Crystal & Symmetry & Functional & Mean longitudinal polar phonon [meV] \\
\hline
Li$_{3}$CeSb$_{2}$ & P-3m1, #164 & ML-r²SCAN & 25.0 \\
Rb3Cd2Cl2F5 & I4/mmm & ML-r²SCAN & 28.3 \\
YSi$_{3}$N$_{5}$ & R-3c, #167 & ML-r²SCAN & 67.1 \\
InZr$_{3}$N$_{5}$ & P-1, #2 & ML-r²SCAN & 70.5 \\